A fitted model's guesses for known or invented materials (not calculations).

* Ga2Ge2SeS [P3m1]: ML-r2SCAN electron band mass 0.210 m0
* amorphous Sb$_{14}$Si$_{39}$Te$_{47}$: ML-r2SCAN+rVV10 (remark: a learned potential made the glass) mass density (ρ) 4.52 g/cc
* Ca$_2$Rh$_3$Si [Cmmm]: ML-r2SCAN shear modulus of elasticity 51 GPa
* monolayer BiOI on Cu3Au(111): ML-r2SCAN+rVV10 energy per unit area to separate the interface into unrelaxed slabs 0.47 J m-2
* monolayer α-In2Se3 (octahedral In down) on Ru(10-10): ML-r2SCAN+rVV10 with HSE06 band edges (remark: this method failed a lab check) electron Schottky barrier -0.04 eV
* ZnSiSb2 [I-42d]: ML-r2SCAN+rVV10 predicted band gap 0.81 eV
* Na(110) in contact with BaF$_2$(111): ML-r2SCAN+rVV10 with HSE06 band edges electron Schottky barrier 1.59 eV
* rhombohedral MoS$_2$(0001) with a C-type Lu$_2$O$_3$(110) overlayer: ML-r2SCAN+rVV10 with HSE06 band edges valence band step from MoS$_2$ to Lu$_2$O$_3$ -0.55 eV